Learned estimates of DFT results:

Formula, Symmetry, Case, Functional, Remark, Result
a-Si₀.₄₆Zr₀.₃₆Hf₀.₁₈O₂, -, -, ML-r2SCAN+rVV10, a learned potential made the glass, Young's modulus 93 GPa
AlInCu₂Bi₄O₁₀, P1, -, ML-r2SCAN, -, mean electron mass 0.66 m_e
Th2CdZnAs2N2, R3m, -, ML-r2SCAN+rVV10, -, bulk modulus 99 GPa
"amorphous silicon zirconium oxynitride (Zr/(Si+Zr) = 0.11, N/(N+O) = 0.34)", -, -, ML-r2SCAN with HSE06's shift, a learned potential made the glass; this method failed a lab check, estimated Tauc gap 4.12 eV
In2Ge2O7, Fd-3m, Sb on Ge's site, ML-r2SCAN with HSE06 band edges, further charges may be stable, transition level above valence band (0/-1) 3.38 eV
tetragonal GeO₂ (100)/GaPO₄ (101̄0) heterostructure, -, -, ML-r2SCAN+rVV10 with HSE06 band edges, -, valence offset (film less substrate) 1.81 eV
Hf₄Mg₅Be₂Tc₂Au₂(111) slab, Fm3̄m, -, ML-r2SCAN, -, work function 3.61 eV
Cu₆InP₃(101̄0) slab, P3m1, -, ML-r2SCAN, -, surface energy 0.65 J/m2